Estimated by a model fitted to DFT

surrogate r2SCAN+rVV10 predicts that CoAl(110) on YPd3(100) has a work per unit area to separate the interface into two free surfaces of 3.64 J/m^2. surrogate r2SCAN+rVV10 gives MoSi2(110) on Si(111) (remark: this method failed a lab check: work of separation) a work per unit area to separate the interface into two free surfaces of 2.63 J/m^2.